Surrogate-model predictions

According to estimated r2SCAN+rVV10, I4/mcm Co2B(211) on P-3m1 TiTe2(0001) has a work of separation of 1.31 J/m². At the estimated r2SCAN+rVV10 level, the fluorite-type NiSi2 (111)/α-Pt2Si (101) interface shows a work of separation of 2.49 J/m². According to estimated r2SCAN+rVV10, the rhombohedral B13C2 (01-12)/orthorhombic Bi2GeO5 (100) interface (remark: this method failed a lab check: work of separation) has a work of separation of 3.45 J/m². At the estimated r2SCAN+rVV10 level, I41/amd CaCrO4(100) on R-3m RbHoSe2(0001) shows a work of separation of 0.33 J/m². At the estimated r2SCAN+rVV10 level, the rhombohedral Al2O3 (0001)/cubic InSb (111)A interface shows a work of separation of 0.88 J/m². According to estimated r2SCAN+rVV10, Zr (0001) bonded to WO3 (001) (monoclinic tungsten trioxide structure) (remark: this method failed a lab check: a work of adhesion's change between two substrates) has a work of separation of 3.44 J/m². At the estimated r2SCAN+rVV10 level, Pm-3m LaPb3(110) on Ia-3 AgSbF6(110) (remark: this method failed a lab check: work of separation) shows a work of separation of 3.07 J/m². According to estimated r2SCAN+rVV10, Pm-3m Cu3Au(110) on Pm-3m Fe4N(111) has a work of separation of 3.3 J/m². At the estimated r2SCAN+rVV10 level, the orthorhombic Sb2S3 (100)/monoclinic ZrSe3 (001) interface shows a work of separation of 0.24 J/m². At the estimated r2SCAN+rVV10 level, the cubic LuS (100)/tetragonal Zr3Si (110) interface shows a work of separation of 2.51 J/m². At the estimated r2SCAN+rVV10 level, the cubic SrS (100)/wurtzite CuI (10-10) interface shows a work of separation of 0.45 J/m². At the estimated r2SCAN+rVV10 level, the α-MoGe2 (100)/hexagonal BeO (10-10) interface (remark: this method failed a lab check: work of separation) shows a work of separation of 0.48 J/m². At the estimated r2SCAN+rVV10 level, the fcc Ac (111)/hexagonal Sc5Si3 (0001) interface shows a work of separation of 2 J/m². At the estimated r2SCAN+rVV10 level, the rhombohedral PdCoO2 (01-12)/orthorhombic BaSiO3 (001) interface (remark: this method failed a lab check: work of separation) shows a work of separation of 0.76 J/m². At the estimated r2SCAN+rVV10 level, Pm-3m HoHg(110) on Fm-3m Co2MnSi(211) shows a work of separation of 2.85 J/m². According to estimated r2SCAN+rVV10, the trigonal Ta2C (10-10)/cubic AuZn (100) interface has a work of separation of 4.16 J/m². According to estimated r2SCAN+rVV10, the hexagonal Nb2AlC (0001)/cubic Si (111) interface (remark: this method failed a lab check: work of separation) has a work of separation of 3.78 J/m². According to estimated r2SCAN+rVV10, R-3m PdCoO2(01-15) on P63/mmc AuSn(10-10) has a work of separation of 2.01 J/m². At the estimated r2SCAN+rVV10 level, the cubic RuAl (100)/trigonal SrZn2P2 (0001) interface (remark: this method failed a lab check: work of separation) shows a work of separation of 3.34 J/m². At the estimated r2SCAN+rVV10 level, the tetragonal Mo5Si3 (100)/rhombohedral MgCN2 (11-20) interface (remark: this method failed a lab check: work of separation) shows a work of separation of 0.89 J/m². According to estimated r2SCAN+rVV10, the tetragonal Mo5Si3 (100)/rhombohedral MgCN2 (01-12) interface (remark: this method failed a lab check: work of separation) has a work of separation of 1.11 J/m². According to estimated r2SCAN+rVV10, Fm-3m LaMg3(111) on Pnma MoO3(100) (remark: this method failed a lab check: work of separation) has a work of separation of 4.4 J/m². According to estimated r2SCAN+rVV10, the rhombohedral Bi4Se3 (0001)/rhombohedral Ga2O3 (01-12) interface (remark: this method failed a lab check: work of separation) has a work of separation of 0.51 J/m². According to estimated r2SCAN+rVV10, Pm-3n V3Si(100) on Pm-3n Mo3Si(100) has a work of separation of 5.12 J/m².